1. In4Zr8Sr2Ba (P-6m2, hexagonal): ML-r²SCAN resistivity times mean free path along worst axis 70 ×10⁻¹⁶ Ω m²
2. In2Au5Hf (I4/mmm, tetragonal): ML-r²SCAN resistivity times mean free path along worst axis 22 ×10⁻¹⁶ Ω m²
3. CoNi2Mg (P4/mmm, tetragonal): ML-r²SCAN resistivity times mean free path along worst axis 12 ×10⁻¹⁶ Ω m²
4. Sn9AlSc6Mg4Yb2 (Pmm2, orthorhombic): ML-r²SCAN resistivity times mean free path along worst axis 70 ×10⁻¹⁶ Ω m²
5. Mn2Rh3Bi (P4/nmm): ML-r²SCAN resistivity times mean free path along worst axis 29 ×10⁻¹⁶ Ω m²
6. Sc4Sb9Ir3Au4 (P21/c, monoclinic): ML-r²SCAN resistivity times mean free path along worst axis 59 ×10⁻¹⁶ Ω m²
7. Zn5La3 (Cmmm, orthorhombic): ML-r²SCAN resistivity times mean free path along worst axis 25 ×10⁻¹⁶ Ω m²
8. La5Mg2 (P4/mbm, tetragonal): ML-r²SCAN resistivity times mean free path along worst axis 28 ×10⁻¹⁶ Ω m²